# Surrogate-model predictions for real and hypothetical materials

With ML-r2SCAN, we obtain for Ni–Nb–Si metallic glass (67 at.% Ni, 5 at.% Nb and 28 at.% Si) (remark: a learned potential made the glass; the modulus is about 15% above a fully relaxed glass's) a modulus of elasticity of 140 GPa.
Calculations on Fm-3m RbF(100) on Pnma SnSe(100) with ML-r2SCAN+rVV10 with HSE06 band edges yield a VBO (RbF relative to SnSe) of -3.5 eV.
Calculations on Zn in dilute solid solution in fcc indium metal with ML-r2SCAN yield a solution energy relative to the elemental solute of 0.4 eV.
Calculations on a Cl vacancy (V_{Cl}) in C₁₉H₁₈ClNO [P-1] (in the growth environment that most promotes this defect) with ML-r2SCAN+rVV10 with HSE06 band edges (remark: further charges may be stable) yield a midgap formation energy of 1.4 eV.
Calculations on BaZrO₃/SrZrₓSn₁₋ₓO₃ (x = 0.75), (001) orientation, at the in-plane lattice constant of BaZr₀.₂₅Ge₀.₇₅O₃ with an ML model of a dielectric-dependent hybrid with spin–orbit coupling (remark: this method failed a lab check) yield a VBO (BaZrO₃ relative to SrZr₀.₇₅Sn₀.₂₅O₃) of 0.2 eV.
With ML-r2SCAN with HSE06 band edges, we obtain for Nb on W's site in W2O3(PO4)2 [Pnma] (remark: further charges may be stable) a (-/0) acceptor level above the valence band of 1.7 eV.
Calculations on In1 Sn1 Te3 [R-3] with ML-r2SCAN and r2SCAN+rVV10 yield a static dielectric constant κ of 19.